| Crystal | Functional | Remark | Electron barrier from the first layer into the second [eV] |
|---|---|---|---|
| GaSb/In<sub>0.625</sub>Ga<sub>0.375</sub>As<sub>0.625</sub>Sb<sub>0.375</sub>, strained to GaSb (110) | ML-HSE06 + SOC | this method failed a lab check | -0.72 |
| AlGaP (Al content 62.5%)/GaAs, strained to ZnSe (001) | ML-HSE06 + SOC | this method failed a lab check | 0.15 |
| AlAs0.6875P0.3125/Al0.4375Ga0.5625As on GaAs(110) | ML-HSE06 + SOC | this method failed a lab check | 0.37 |
| InAlP (In content 56.25%)/InGaP (In content 56.25%), strained to Ge (110) | ML-HSE06 + SOC | this method failed a lab check | -0.03 |
| Ge/InGaAs (In content 37.5%), strained to InP (001) | ML-HSE06 + SOC | this method failed a lab check | -0.11 |
| AlGaSb (Al content 18.75%)/InAsP (P content 62.5%), strained to InP (001) | ML-HSE06 + SOC | this method failed a lab check | -0.76 |
| In<sub>0.3125</sub>Al<sub>0.375</sub>Ga<sub>0.3125</sub>N/AlGaN (Al content 12.5%), strained to GaN (0001) | ML-HSE06 + SOC | this method failed a lab check | 0.60 |
| InAsP (P content 25%)/GaAsSb (Sb content 68.75%), strained to InP (110) | ML-HSE06 + SOC | this method failed a lab check | 0.58 |